Surrogate-model predictions for possibly hypothetical materials (not first-principles results).

- Cd3ZnS4 (P-43m): ML-r²SCAN ε$_{s}$ 9.0
- La3IrGe (Pnma), (111) surface: ML-r²SCAN E$_{surf}$ 0.83 J/m^2
- VGdKGeS$_{5}$ (P2$_{1}$, no. 4): ML-DD-r²SCANH with spin-orbit coupling predicted band gap 2.58 eV
- Ag2SeO3 (P21/c), Ag migration by the vacancy mechanism, charge: 1, path: the easiest: ML-r²SCAN on a learned potential's paths E$_{m}$ 0.15 eV
- amorphous SiO$_{2}$–HfO$_{2}$ dielectric stack incorporating a layer of C–Y–O with cation fractions of 50% C and 50% Y: ML-r²SCAN (remark: a learned potential made the glass; this method failed a lab check; the HfO2 is largely crystalline) ΔV$_{th}$ -0.421 V
- W$_{2}$Bi$_{2}$O$_{9}$ (Pbcn, no. 60), substitutional Fe impurity at the W site ($\mathrm{Fe_{W}}$), growth conditions giving the lowest defect formation energy: ML-r²SCAN with HSE06 band edges (remark: further charges may be stable) defect formation energy at mid-gap 2.16 eV
- glassy La$_{0.49}$Al$_{0.43}$Nb$_{0.08}$O$_{1.58}$: an ML model of a learned potential dens. 4.99 g/cm3
- glassy Si$_{0.83}$Ta$_{0.14}$Ti$_{0.03}$O$_{2.07}$: ML-r²SCAN (remark: a learned potential made the glass) formation energy per atom (ΔE$_{f}$) -2.93 eV per atom